| compound | symmetry | theory | energy of formation [eV per atom] |
|---|---|---|---|
| Ti12SiIn3 | P4/mmm | ML-r2SCAN | -0.25 |